Ca2Si5Ni2Rh in P41212, no. 92; ML-r²SCAN; bare intraband plasma frequency ħω_p: 3.02 eV
Rh2HfGe in Cmcm; ML-r²SCAN; bare intraband plasma frequency ħω_p: 3.79 eV